Properties predicted by machine learning for real and hypothetical materials (not calculations)

Zr2GaC in P63/mmc
functional: ML-r2SCAN, from the Fermi surface
mean plasma frequency: 4.0 eV

Ni5Al3 in Cmmm
functional: ML-r²SCAN
plasma frequency: 4.1 eV

NiPd2V2 in Cmc2_1
functional: ML-r²SCAN
plasma frequency: 2.4 eV

TeY in P6_3/mmc
functional: ML-r2SCAN, from the Fermi surface
mean plasma frequency: 2.9 eV

Al3FeTa2 in P6_3/mmc
functional: ML-r²SCAN
plasma frequency: 2.4 eV

NiPtSi2Sr in I-4m2
functional: ML-r²SCAN
plasma frequency: 5.1 eV

CoPd7Sb8Y8 in F-43m
functional: ML-r2SCAN+rVV10
plasma frequency: 1.5 eV

CrGaNiTi in I-4m2
functional: ML-r²SCAN
plasma frequency: 2.0 eV